Formula, Symmetry, Functional, Result
Cs2SnTe3(0 0 1) slab, C2/m, ML-r2SCAN+rVV10, E_vac − E_VBM 4.50 eV
TaFeCo14, Im-3m, ML-PBEsol+SOC, electrical resistivity at 300 K 18.7 μΩ cm